# Predictions of a model fitted to DFT for possibly hypothetical materials (not first-principles results)

ML-DFT-r2SCAN run on CaY2O4 (space group Pnma), (100) surface finished: E_vac − E_VBM = 4.62 eV
ML-DFT-r2SCAN run on Hg₂K₂TeO₆(112) surface (space group C2/m) finished: E_vac − E_VBM = 5.36 eV
ML-DFT-r2SCAN run on NbNdNaCsO₅(001) surface (space group P4/nmm) (remark: 4f levels left out) finished: E_vac − E_VBM = 3.72 eV
ML-DFT-r2SCAN run on CuScO2 (space group R-3m), (01-12) surface finished: E_vac − E_VBM = 4.78 eV
ML-DFT-r2SCAN run on CuGaAlMnO₅(101̄2) surface (space group P3m1) finished: E_vac − E_VBM = 4.73 eV
ML-r2SCAN+rVV10 run on Ca₄LiNaAs₂O₂(001) surface (space group P2/m) finished: E_vac − E_VBM = 2.38 eV
ML-r2SCAN+rVV10 run on Zn4SbAsBr2 (space group I-42m), (001) surface finished: E_vac − E_VBM = 5.49 eV
ML-r2SCAN+rVV10 run on Cu2MgGeTe4 (space group I-42m), (110) surface finished: E_vac − E_VBM = 5.23 eV